ML estimates for possibly hypothetical materials (not calculations):

AgAl6Cu (space group P1) by ML-r²SCAN => plasma frequency 7.50 eV
YRhInGa4 (space group P4/mmm) by ML-r²SCAN => plasma frequency 5.17 eV
CaCo2P2 (space group P4/nmm) by ML-r²SCAN => plasma frequency 3.87 eV
CuSn2V8 (space group Immm) by ML-r²SCAN => plasma frequency 1.61 eV
lanthanum tritelluride (space group Cmcm) by ML-r²SCAN+rVV10 => plasma frequency 5.75 eV
AlNi10SnY6 (space group P-1) by ML-r²SCAN => plasma frequency 2.20 eV
NP3S3Sc8 (space group R-3m) by ML-r²SCAN => plasma frequency 2.91 eV
Cu33FeGa2Pt7Zr7 (space group P1) by ML-r²SCAN => plasma frequency 2.36 eV
Ti2MnRh4Ge3 (space group P-4m2) by ML-r²SCAN => plasma frequency 2.07 eV
CaMg2Fe3Si6Ag3 (space group R-3) by ML-r²SCAN => plasma frequency 2.05 eV
Ge3LaNiV7Zr (space group C2/m) by ML-r²SCAN => plasma frequency 2.06 eV
Ca2Gd3SnY5 (space group P-6m2) by ML-r²SCAN => plasma frequency 1.49 eV
AsP5Y6 (space group C2/m) by ML-r²SCAN => plasma frequency 1.69 eV
Ba2Ca2Pt3 (space group R3m) by ML-r²SCAN => plasma frequency 2.21 eV
Mo2SiV (space group P1) by ML-r²SCAN => plasma frequency 2.69 eV
Cu8Sn (space group I4/mmm) by ML-r²SCAN => plasma frequency 7.57 eV